# Approximate values from a learned model for possibly hypothetical materials (not calculations)

Task: estimate the ML-r²SCAN+rVV10 with HSE06 band edges result for Pd(001) on SiC(10−10) (4H structure).
Answer: E<sub>c</sub> − E<sub>F</sub> at the interface 1.95 eV

Task: estimate the ML-r²SCAN+rVV10 with HSE06 band edges result for the interface between Sb(0001) and PbWO<sub>4</sub>(101) (scheelite type).
Answer: E<sub>c</sub> − E<sub>F</sub> at the interface 2.35 eV